Estimates from a network trained on simulations for possibly hypothetical materials:

Sc3TaTi6B2C9 [No. 99] by ML-r2SCAN => interband ε2 (2 eV) 14.3
Sr11Ca4LaZn6Ni2 [No. 194] by ML-r2SCAN => interband ε2 (2 eV) 8.4
Sc3Ti3C2S6 [No. 11] by ML-r2SCAN => interband ε2 (2 eV) 10.8
YHf3Sc2Fe2Au [No. 166] by ML-r2SCAN => interband ε2 (2 eV) 18.9
FeCo6Cu2Ni3 [No. 123] by ML-r2SCAN => interband ε2 (2 eV) 20.3
NCu8Zn4 [I4/mmm] by ML-r2SCAN => interband ε2 (2 eV) 11.4
Ti3BTe3 [P21/m] by ML-r2SCAN+rVV10 => interband ε2 (2 eV) 13.0
Nb6Al3Zn3C2 [P-42m] by ML-r2SCAN => interband ε2 (2 eV) 23.4